Estimates, from a fitted model

For each compound: ML-estimated average atomic volume [Å³]; ML-estimated enthalpy of formation [eV/atom]
ThBiTe: 30.8 -1.07
U$_{31}$Pt$_{20}$: 22.5 -0.61
Mg$_{3}$Po [P6$_{3}$/mmc, #194]: 25.4 -0.36
Rb2USb4Cl4O8: 22.0 -1.94
ThC$_{4}$Mo: 12.79 -0.23
U$_{3}$C$_{4}$Fe$_{6}$O$_{10}$: 12.05 -1.75
Cs4UC8S6O10: 21.9 -1.36
PuMo$_{2}$O$_{6}$: 12.34 -2.55
La$_{2}$ThSiN$_{2}$O$_{4}$: 14.76 -3.08
ThTi$_{3}$B$_{2}$: 15.64 -0.50
Pu$_{3}$TiAu$_{5}$: 20.6 -0.69
Li$_{2}$SnUO$_{6}$: 11.80 -2.62
U$_{3}$Cd$_{2}$As$_{6}$ [C2/m, #12]: 22.9 -0.76
U$_{4}$Sb$_{6}$Rh$_{7}$: 19.85 -0.77
U$_{3}$FeO$_{10}$: 14.01 -2.99
Np2ON2: 14.27 -2.24